Estimated by a model fitted to DFT

baddeleyite (ZrO2), F_O-Be_i complex by surrogate HSE06 => energy lowering upon pairing, F_O(+1) + Be_i(0) → F_O–Be_i(+1) 0.12 eV
zinc-blende GaP in F-43m, nearest-neighbor pair of interstitial K and a K atom occupying a Ga site by ML-predicted HSE06 => binding energy (positive if they attract) (K_Ga(-2) + K_i(+1) → K_Ga–K_i(-1)) 1.01 eV
Hf0.5Zr0.5O2 in hafnia's polar orthorhombic form, with Hf and Zr in alternate (001) planes, nearest-neighbor pair of an extra, interstitial Co atom and Ta at a Hf site by ML-estimated HSE06 => pair binding energy at total charge -1 0.64 eV
wurtzite BeO in P63mc, Te at a site normally held by O with B occupying one Be site as its nearest neighbour by ML-estimated HSE06 => binding energy (positive if they attract) (B_Be(+1) + Te_O(0) → B_Be–Te_O(+1)) 1.33 eV
α-Al2O3, Be at an Al site paired with an Y_Al substitution by surrogate HSE06 => binding energy of the -1 complex 0.27 eV
bixbyite Sc2O3, sulfur replacing an oxygen atom next to a scandium vacancy by estimated HSE06 => neutral binding energy 4.54 eV
alpha-quartz SiO2 in P3221, Sc substituting for Si beside Ge replacing a Si atom by ML-predicted HSE06 => charge-neutral pair binding energy 0.11 eV
InGaZnO4 in P2/m, Ge on In's site next to Zn on Ga's site, an ordered alloy by ML-estimated HSE06 => binding energy (positive if they attract) (between neutral defects) 2.76 eV
zinc-blende GaAs, extra F atom between lattice sites directly beside the In_Ga substitutional defect by ML-HSE06 => binding energy (positive if they attract) (between neutral defects) 0.01 eV
bulk 2H-MoS2, B substituting for Mo directly beside a single Cu atom replacing Mo by surrogate HSE06 => binding energy, neutral complex from neutral partners 0.94 eV
rock-salt MgO, Br_O-Na_Mg complex by estimated HSE06 => complex binding energy with E_F at mid-gap 0.69 eV
diamond, complex of one Li atom in an interstitial position and Ge occupying one C site at nearest-neighbour separation by ML-estimated HSE06 => binding energy with the Fermi level at the conduction band's bottom 1.48 eV
c-In2O3, Be on In's site next to Ga on In's site by surrogate HSE06 => Fermi-level-dependent binding energy at mid-gap -0.01 eV
wurtzite ZnO, B on Zn's site next to Ge on Zn's site by surrogate HSE06 => Fermi-level-dependent binding energy at the conduction band's bottom 0.38 eV
α-quartz GeO2, 1NN complex of the Mn_i defect with the N_O substitutional defect by estimated HSE06 => complex binding energy for total charge -1 0.69 eV
alpha-GaN, Hf_Ga-Na_Ga complex by ML-estimated HSE06 => binding energy associated with Hf_Ga(+1) + Na_Ga(0) → Hf_Ga–Na_Ga(+1) 0.33 eV
silicon, Zn_Si substitutional defect immediately neighbouring interstitial Cl by ML-estimated HSE06 => E_B (neutral) 2.12 eV
Si2N2O in Cmc21, P on the Si site next to a Zn atom occupying a Si site by surrogate HSE06 => charge-conserving binding energy for P_Si(+1) + Zn_Si(0) → P_Si–Zn_Si(+1) 0.58 eV
rhombohedral LaAlO3 in R-3c, Ga on Al's site next to a vacancy of La by ML-estimated HSE06 => binding energy (positive if they attract) (Ga_Al(0) + v_La(+1) → Ga_Al–v_La(+1)) 0.24 eV
diamond-cubic Ge in Fd-3m, 1NN complex of an extra Na atom between lattice sites with the In-on-Ge substitution by surrogate HSE06 => binding energy with the Fermi level at the conduction band's bottom 0.42 eV
hexagonal La2O3, complex of a K interstitial and an extra, interstitial K atom by surrogate HSE06 => fixed-charge binding energy for K_i(+1) + K_i(+1) → K_i–K_i(+2) -0.03 eV
monoclinic HfO2 in P21/c, complex of a Na atom at an interstitial site and interstitial Na by surrogate HSE06 => binding energy with pair and constituents neutral 0.59 eV
zinc-blende GaSb, nearest-neighbor pair of a sodium atom at an interstitial site and substitutional sodium on the gallium sublattice by ML-predicted HSE06 => neutral-state association energy 1.35 eV
4H-SiC, nearest-neighbour pair of the Ag-on-C substitution and the Be_Si substitutional defect by ML-estimated HSE06 => pair binding energy for a Fermi level at the valence band's top 3.41 eV
anatase TiO2, Ag on Ti's site next to interstitial N by surrogate HSE06 => binding energy (positive if they attract) (Fermi level at mid-gap) 1.46 eV
β-Ga2O3, complex of a C atom occupying a Ga site and F on the O site by ML-HSE06 => binding energy for E_F pinned at the conduction band's bottom 0.89 eV
2H-AlN, nearest-neighbor pair of Te at a N site and substitutional Al on the N sublattice by surrogate HSE06 => binding energy (positive if they attract) (Al_N(-1) + Te_N(+1) → Al_N–Te_N(0)) 1.17 eV
β-Si3N4, P on N's site next to Se on N's site by ML-estimated HSE06 => binding energy (positive if they attract) (P_N(-2) + Se_N(-1) → P_N–Se_N(-3)) -0.17 eV
bulk 2H-WS2, substitutional Hf on the W sublattice next to interstitial F by surrogate HSE06 => binding energy (Fermi level at the conduction band's bottom) -0.62 eV
zinc-blende AlAs in F-43m, nearest-neighbour pair of the N_As substitutional defect and Ti substituting for Al by ML-HSE06 => binding energy of the pair in charge state -1 0.57 eV
litharge-type SnO, scandium substituting for tin next to substitutional yttrium on the tin sublattice by ML-estimated HSE06 => pair binding energy (Sc_Sn(-1) + Y_Sn(+1) → Sc_Sn–Y_Sn(0)) 0.32 eV
cubic InP in F-43m, nearest-neighbour configuration of Cd at a site normally held by In and Cu on the In sublattice by ML-estimated HSE06 => binding energy (positive if they attract) (between neutral defects) 0.34 eV